{"compound": "non-crystalline Si₀.₄₇Al₀.₃₉La₀.₁₄O₁.₇₃₅", "method": "an ML model of a learned potential", "density (d) [g/cm3]": 3.1}
{"compound": "non-crystalline SiAlOxNy (Si:Al = 65:35, O:N = 67:33)", "method": "an ML model of a learned potential", "density (d) [g/cm3]": 2.7}